{"compound": "CeZr11O24", "space_group": "P1", "method": "ML-r2SCAN", "electron band mass [m₀]": 48}
{"compound": "Rb2MoI2Br4", "space_group": "C2/m", "method": "ML-r2SCAN+U+rVV10", "electron band mass [m₀]": 2.32}
{"compound": "Si8H28Cl8N4O2In", "space_group": "P-1", "method": "ML-r2SCAN+rVV10", "electron band mass [m₀]": 2.58}
{"compound": "NaScSnBr6", "space_group": "P312", "method": "ML-r2SCAN+rVV10", "electron band mass [m₀]": 6.2}
{"compound": "Fe3Co2Sb5O20", "space_group": "R-3m", "method": "ML-r2SCAN", "electron band mass [m₀]": 13.1}
{"compound": "Na2MgCrO4", "space_group": "I4/mmm", "method": "ML-r2SCAN+U", "electron band mass [m₀]": 4.6}
{"compound": "K2V2USe6", "space_group": "C2/m", "method": "ML-r2SCAN+rVV10", "electron band mass [m₀]": 4.0}
{"compound": "Mg4B6O12Se", "space_group": "I-43m", "method": "ML-r2SCAN", "electron band mass [m₀]": 0.49}